Estimates, from a fitted model

Table. ML-estimated bulk modulus [GPa].
Ag2NiCaCO5 | 87
Mg2In2Si3Ni6O17 | 169
Al2Ge2S7 | 25.9
Nb2S3 (Pnma) | 112
Re2TmSiB | 206
Ta6Ba3Ca4B4O28 | 123
Rh2PrCN | 173
Sn3Dy2Au7 | 104
Fe2ZnSe3 | 44.3
W6Cu3Fe2O18 | 165
KInSc4O8 | 145
CsSF7 | 9.1
Ga4SiC4 | 155
MnTaSe3 | 52
Ag2SrC4O4 | 47.1
Cd2V2Si3O13 | 109
NiCrTeGa | 77
Er0.67Mn1.33O3 | 156
Mn3Ho | 80
La0.1Zr0.9O1.971 | 173
IH2 | 6.2
Sn4C | 64